Surrogate-model predictions

According to ML-predicted r²SCAN+rVV10, Li(110) on BaSO4(100) (remark: this method failed a lab check: a work of adhesion's change between two substrates) has an ideal work of separation of 0.96 J m⁻².
At the ML-predicted r²SCAN+rVV10 level, rhombohedral Sr2NBr(10-14) covered by hexagonal ZrNi3(10-10) (remark: this method failed a lab check: work of separation) shows an ideal work of separation of 1.69 J m⁻².
At the ML-predicted r²SCAN+rVV10 level, P-4m2 AlGaAs2(100) [zincblende (110)] on Pnnm FeP2(010) shows an ideal work of separation of 1.24 J m⁻².
According to ML-predicted r²SCAN+rVV10, tetragonal LaSF(001) covered by orthorhombic Sr3Sn2O7(100) has an ideal work of separation of 0.9 J m⁻².
According to ML-predicted r²SCAN+rVV10, orthorhombic Sr3GeO(100) covered by orthorhombic NiB(110) (remark: this method failed a lab check: work of separation) has an ideal work of separation of 1.88 J m⁻².
At the ML-predicted r²SCAN+rVV10 level, NiAl(110) on ZrSiO4(101) (remark: this method failed a lab check: a work of adhesion's change between two substrates) shows an ideal work of separation of 1.14 J m⁻².
According to ML-predicted r²SCAN+rVV10, K(110) on Ti-ended Ti5Si3(0001) (Mn5Si3 structure) (remark: this method has passed no lab check, and failed one on pairs that react) has an ideal work of separation of 0.83 J m⁻².
At the ML-predicted r²SCAN+rVV10 level, cubic KCl(100) covered by tetragonal Y2Ge2O7(001) shows an ideal work of separation of 0.44 J m⁻².
At the ML-predicted r²SCAN+rVV10 level, orthorhombic Pd2B(101) covered by hexagonal WC(10-11) shows an ideal work of separation of 3.7 J m⁻².
At the ML-predicted r²SCAN+rVV10 level, I41/amd YSi2(001) on P21/c ZnAs2(100) (remark: this method failed a lab check: work of separation) shows an ideal work of separation of 0.93 J m⁻².
At the ML-predicted r²SCAN+rVV10 level, P63/mmc Zr2InN(0001) on Fm-3m ScAs(100) shows an ideal work of separation of 2.81 J m⁻².
At the ML-predicted r²SCAN+rVV10 level, cubic BaSnO3(110) covered by cubic RbF(100) shows an ideal work of separation of 0.46 J m⁻².
At the ML-predicted r²SCAN+rVV10 level, R-3c Ni3C(11-23) on Pm-3m TbHg(110) shows an ideal work of separation of 3.39 J m⁻².
At the ML-predicted r²SCAN+rVV10 level, rhombohedral B6P(01-12) covered by hexagonal TaB2(0001) (remark: this method failed a lab check: work of separation) shows an ideal work of separation of 4.85 J m⁻².
According to ML-predicted r²SCAN+rVV10, trigonal BaMg2Sb2(0001) covered by orthorhombic BaZnOS(010) has an ideal work of separation of 0.45 J m⁻².
At the ML-predicted r²SCAN+rVV10 level, hexagonal BaAgSb(10-10) covered by cubic ScPt3(100) (remark: this method failed a lab check: work of separation) shows an ideal work of separation of 1.8 J m⁻².
According to ML-predicted r²SCAN+rVV10, hexagonal MoTe2(0001) covered by trigonal Zr5Te6(10-10) (remark: this method failed a lab check: work of separation) has an ideal work of separation of 0.24 J m⁻².
According to ML-predicted r²SCAN+rVV10, tetragonal Cu2S(101) covered by monoclinic Pt5Se4(001) (remark: this method failed a lab check: work of separation) has an ideal work of separation of 0.77 J m⁻².
At the ML-predicted r²SCAN+rVV10 level, hexagonal Mo2GaC(0001) covered by cubic HoMg(100) shows an ideal work of separation of 3.54 J m⁻².
According to ML-predicted r²SCAN+rVV10, cubic Mo3Ge(100) covered by orthorhombic YGe3(010) has an ideal work of separation of 3.55 J m⁻².
According to ML-predicted r²SCAN+rVV10, orthorhombic BaZnOS(110) covered by orthorhombic TaB(010) (remark: this method failed a lab check: work of separation) has an ideal work of separation of 3.2 J m⁻².
According to ML-predicted r²SCAN+rVV10, P4/mmm PdHg(111) on I4/m Zr5Te4(110) has an ideal work of separation of 1.67 J m⁻².
According to ML-predicted r²SCAN+rVV10, P63/mmc Ti3Al(10-10) on F-43m SiC(110) (remark: this method failed a lab check: work of separation) has an ideal work of separation of 3.94 J m⁻².
According to ML-predicted r²SCAN+rVV10, I4/mmm Gd2BiO2(001) on P-6m2 LiPd(0001) has an ideal work of separation of 3 J m⁻².
At the ML-predicted r²SCAN+rVV10 level, cubic Cr(100) covered by cubic Co2FeAl(111) shows an ideal work of separation of 4.55 J m⁻².
At the ML-predicted r²SCAN+rVV10 level, tetragonal HgCdTe2(100) [zincblende (110)] covered by monoclinic HfO2(111) shows an ideal work of separation of 0.43 J m⁻².
According to ML-predicted r²SCAN+rVV10, rhombohedral CuRhO2(01-12) covered by tetragonal Zr2Ni(101) (remark: this method failed a lab check: work of separation) has an ideal work of separation of 3.95 J m⁻².
At the ML-predicted r²SCAN+rVV10 level, tetragonal NbGa3(112) covered by cubic Au(110) shows an ideal work of separation of 2.35 J m⁻².
According to ML-predicted r²SCAN+rVV10, cubic TbZn(111) covered by cubic Ir(100) has an ideal work of separation of 4.82 J m⁻².
At the ML-predicted r²SCAN+rVV10 level, P63/mmc GaS(0001) on Fm-3m SrF2(111) shows an ideal work of separation of 0.23 J m⁻².
According to ML-predicted r²SCAN+rVV10, cubic LaPt2(110) covered by cubic SrPd2(110) has an ideal work of separation of 3.23 J m⁻².
According to ML-predicted r²SCAN+rVV10, Fm-3m Pt(100) on Pm-3m LaPd3(110) has an ideal work of separation of 3.82 J m⁻².